ordered Ba1.5Ca1.5O4 [P21], at 300 kelvin / ML-r2SCAN / isotopically pure lattice thermal conductivity 1.73 W/(m K)
W2Ge3P6Se [P3m1], temperature: 300 / ML-r²SCAN+rVV10 / mean lattice thermal conductivity with one isotope of each element at 300 K by the Boltzmann equation in r2SCAN 55 W/(m K)
La2ZnZrS6 [P21/c], at 300 K / ML-r2SCAN / isotopically pure lattice thermal conductivity 1.38 W/(m K)
Ga2Mg2SrN4 [Pm], at 300 kelvin / ML-r2SCAN / isotopically pure lattice thermal conductivity 9.0 W/(m K)
AlAgGeS4 [I-4] / ML-r²SCAN+rVV10 / mean lattice thermal conductivity with one isotope of each element at 300 K by the Boltzmann equation in r2SCAN 2.45 W/(m K)
C-type Nd2O3, at 300 kelvin / ML-r2SCAN / isotopically pure lattice thermal conductivity 9.8 W/(m K)
ZrCe2O6 [C2/c] / ML-r2SCAN / mean lattice thermal conductivity with one isotope of each element at 300 K by the Boltzmann equation in r2SCAN 4.4 W/(m K)
Bi2Ga5YSe2S6 [P-6m2], temperature: 300 / ML-r2SCAN / mean lattice thermal conductivity with one isotope of each element at 300 K by the Boltzmann equation in r2SCAN 7.0 W/(m K)
KSbTeSe [Pbcm], at 300 kelvin / ML-r2SCAN / isotopically pure lattice thermal conductivity 0.72 W/(m K)
ZnGe7At16 [P-1] / ML-r2SCAN / mean lattice thermal conductivity with one isotope of each element at 300 K by the Boltzmann equation in r2SCAN 0.42 W/(m K)
Sn2ZrS4 [Pbam], at 300 kelvin / ML-r²SCAN+rVV10 / isotopically pure lattice thermal conductivity 1.65 W/(m K)
CaTe2 [I4/mcm], at 300 kelvin / ML-r2SCAN / isotopically pure lattice thermal conductivity 2.00 W/(m K)
Zn2Sr3Li2P4 [P-3m1] / ML-r²SCAN+rVV10 / mean lattice thermal conductivity with one isotope of each element at 300 K by the Boltzmann equation in r2SCAN 4.1 W/(m K)
Ag2SiTe3 [Pnma], temperature: 300 / ML-r2SCAN / mean lattice thermal conductivity with one isotope of each element at 300 K by the Boltzmann equation in r2SCAN 0.41 W/(m K)
CoK2Br2F2 [C2/m], at 300 kelvin / ML-r²SCAN+U / isotopically pure lattice thermal conductivity 1.41 W/(m K)
SnSrNa2S4 [R3c], at 300 kelvin / ML-r2SCAN / isotopically pure lattice thermal conductivity 0.78 W/(m K)
BiSb3S6 [Pmn21], at 300 kelvin / ML-r²SCAN+rVV10 / isotopically pure lattice thermal conductivity 0.95 W/(m K)
Ga2PtSiS6 [P-1], at 300 kelvin / ML-r²SCAN+rVV10 / isotopically pure lattice thermal conductivity 9.1 W/(m K)
Zn3CaBa6O10 [C2/m], at 300 kelvin / ML-r2SCAN / isotopically pure lattice thermal conductivity 1.81 W/(m K)
ordered W0.5Mo0.5N2 [P-6m2], temperature: 300 / ML-r2SCAN / mean lattice thermal conductivity with one isotope of each element at 300 K by the Boltzmann equation in r2SCAN 186 W/(m K)
SeFeCr4O8 [Amm2], at 300 kelvin / ML-r²SCAN+U / isotopically pure lattice thermal conductivity 17.0 W/(m K)
PdK3H5 [P4/mbm], temperature: 300 / ML-r2SCAN / mean lattice thermal conductivity with one isotope of each element at 300 K by the Boltzmann equation in r2SCAN 1.18 W/(m K)
AgZnInSe3 [Cm], at 300 K / ML-r2SCAN / isotopically pure lattice thermal conductivity 1.55 W/(m K)
ordered Na0.5Li0.5FeP3O9 [P212121], at 300 kelvin / ML-r²SCAN+rVV10 / isotopically pure lattice thermal conductivity 1.48 W/(m K)